ML-r²SCAN predicts that CaNb2Ni9 (I4/mmm) has a maximum Drude plasma frequency of 2.9 eV.

ML-r²SCAN gives Y2PdC2 (C2/m) a maximum Drude plasma frequency of 2.9 eV.

ML-r²SCAN predicts that Nb3Se3S (P6_3/m) has a maximum Drude plasma frequency of 2.9 eV.

ML-r²SCAN gives Zn4MgBi6 (I-42m) a maximum Drude plasma frequency of 4.0 eV.

ML-r²SCAN gives BaMnPdSi2 (I-4m2) a maximum Drude plasma frequency of 3.0 eV.

ML-r²SCAN gives NiIr2Pt (P6_3/mmc) a maximum Drude plasma frequency of 6.3 eV.

ML-r²SCAN+rVV10 gives CdCrS4 (P2/m) a maximum Drude plasma frequency of 2.4 eV.

ML-r²SCAN predicts that Ce4Pu6Nb11O14 (P6_3mc) has a maximum Drude plasma frequency of 1.4 eV.